Estimated by a model fitted to DFT

* 4H-carborundum, In_{C}-Ga_{Si}: ML-estimated HSE06 E_b (isolated defects minus complex) for neutral pair from neutral constituents 1.71 eV
* hafnium(IV) silicate (HfSiO₄) (#141), Nᵢ-Cd_{Si}: estimated HSE06 E_b (isolated defects minus complex) for Fermi energy at mid-gap 0.18 eV
* beta-trisilicon tetranitride (#176), Siᵢ-Ge_{Si}: estimated HSE06 E_b (isolated defects minus complex) for Ge_{Si}⁰ + Siᵢ⁺² ⇌ (Ge_{Si}–Siᵢ)⁺² 0.16 eV
* rutile TiO2 (P42/mnm), Al on Ti's site next to As on Ti's site: ML-predicted HSE06 E_b (isolated defects minus complex) for Al_{Ti}⁺¹ + As_{Ti}⁺¹ ⇌ (Al_{Ti}–As_{Ti})⁺² 0.17 eV